Compound	Symmetry	Functional	Remark	ω$_{max}$(Γ) [cm⁻¹]
Li3SbSe3	Pna21	ML-r2SCAN	without LO-TO splitting	355
lanthanum hafnate (La$_2$Hf$_2$O$_7$)	Fd$\bar{3}$m, no. 227	ML-r2SCAN	without LO-TO splitting	750
CaO$_2$Zn	Pnma, no. 62	ML-r2SCAN	without LO-TO splitting	623
Mg3(PO4)2	P-1	ML-r2SCAN	without LO-TO splitting	1166
AlH$_5$Rb$_2$	P4/mmm, no. 123	ML-r2SCAN	without LO-TO splitting	1657
Mn2RuRhF10	C2/m	ML-r2SCAN	without LO-TO splitting	590
GaGeP	P3m1, no. 156	ML-r2SCAN	without LO-TO splitting	371
Sm4Sc2SnPbS12	P21	ML-r2SCAN	without LO-TO splitting	356
BaZr2O5	Cmcm	ML-r2SCAN	without LO-TO splitting	762
MgAsO3	Cc	ML-r2SCAN	without LO-TO splitting	875
Rh5Si	Cmmm	ML-r2SCAN	without LO-TO splitting	295
IInMgO$_6$	P321, no. 150	ML-r2SCAN+rVV10	without LO-TO splitting	775
FeO$_6$PrY$_2$	P2$_1$/c, no. 14	ML-r2SCAN+U	without LO-TO splitting	634
K$_3$S$_8$Sc$_3$Si	R$\bar{3}$m, no. 166	ML-r2SCAN	without LO-TO splitting	390
AsBaO$_6$Pt	P312, no. 149	ML-r2SCAN	without LO-TO splitting	687
B$_{13}$C$_2$Na	Imma, no. 74	ML-r2SCAN	without LO-TO splitting	1461
As$_3$Ba$_5$Cl	I4/mcm, no. 140	ML-r2SCAN+rVV10	without LO-TO splitting	203
B$_3$Li$_2$N$_3$O	C2/m, no. 12	ML-r2SCAN	without LO-TO splitting	1448
ordered Ba$_{1.5}$Ca$_{1.5}$SbP	Cm, no. 8	ML-HSEsol	without LO-TO splitting	282
NaTi2BrCl8	P21	ML-r2SCAN+U+rVV10	without LO-TO splitting	425
Yb2Cr2Pb4O13	C2/m	ML-r2SCAN+U	without LO-TO splitting	914
Sc2RuGe2	C2/m	ML-r2SCAN	without LO-TO splitting	297
CaCu$_2$O$_4$	R3m, no. 160	ML-r2SCAN	without LO-TO splitting	654
AgAl$_2$KS$_4$	I$\bar{4}$2m, no. 121	ML-r2SCAN	without LO-TO splitting	478